# Surrogate-model predictions (not calculations)

graphite/single-layer GeS
functional: ML-r2SCAN+rVV10
unrelaxed work of adhesion: 0.33 J/m²

VTe2/single-layer Sb2Te3
functional: ML-r2SCAN+rVV10
unrelaxed work of adhesion: 0.27 J/m²

Ir(110)/single-layer MoSi2N4
functional: ML-r2SCAN+rVV10
unrelaxed work of adhesion: 0.77 J/m²

VN(100)/single-layer PtTe2
functional: ML-r2SCAN+rVV10
unrelaxed work of adhesion: 0.69 J/m²

Os(0001)/single-layer SnO
functional: ML-r2SCAN+rVV10
unrelaxed work of adhesion: 1.99 J/m²

Cd(10-10)/single-layer HfSe2
functional: ML-r2SCAN+rVV10
unrelaxed work of adhesion: 0.43 J/m²

NiAl(110)/single-layer PtS2
functional: ML-r2SCAN+rVV10
unrelaxed work of adhesion: 1.35 J/m²

Td-MoTe2/single-layer Bi2Te3
functional: ML-r2SCAN+rVV10
unrelaxed work of adhesion: 0.25 J/m²

Ga(010)/single-layer BiOBr
functional: ML-r2SCAN+rVV10
unrelaxed work of adhesion: 0.23 J/m²

Td-WTe2/single-layer HfS2
functional: ML-r2SCAN+rVV10
unrelaxed work of adhesion: 0.25 J/m²

Sn(101)/single-layer BiOBr
functional: ML-r2SCAN+rVV10
unrelaxed work of adhesion: 0.26 J/m²

CoSi2(111)/single-layer WSi2N4
functional: ML-r2SCAN+rVV10
unrelaxed work of adhesion: 0.34 J/m²